Predictions of a model fitted to DFT (not simulated directly)

[ML-r2SCAN+U] tetragonal Co2MgO14Sr6W [P4/n, #85]: shear modulus = 74 GPa
[ML-r2SCAN+rVV10] MgCdGe2As4 [I-4], at 300 K: kL (no isotope scattering) = 9 W m⁻¹ K⁻¹
[an ML model of a dielectric-dependent hybrid + SOC] interface of KNbO3 with SrTi0.75Ge0.25O3 on a (001) PbTiO3 substrate (remark: this method failed a lab check): barrier height for electrons going from KNbO3 to SrTi0.75Ge0.25O3 = 0.8 eV
[ML-r2SCAN+rVV10 with HSE06 band edges] LaTe(100) (Fm-3m)/AlN(0001)B (P63mc), coincidence cell 4 (remark: this method failed a lab check): electron Schottky barrier = 1.9 eV
[ML-r2SCAN with hybrid band edges] a-Tm0.8Ta0.2O1.7/GaN interface (remark: a learned potential made the glass; this method failed a lab check; 4f levels left out): electron injection barrier = 1.6 eV
[ML-r2SCAN+rVV10 with HSE06 band edges] NaCl(100) (Fm-3m) on TlI(010) (Cmcm): barrier height for holes going from NaCl to TlI = -2.4 eV
[ML-r2SCAN+rVV10] Nb(110) on LiNbO3(11−20) (lithium niobate structure) (remark: this method failed a lab check): ideal work of separation = 2.5 J m⁻²
[ML-r2SCAN] Sc6Rh8Pb3 [P3m1]: estimated energy gap = 0.0 eV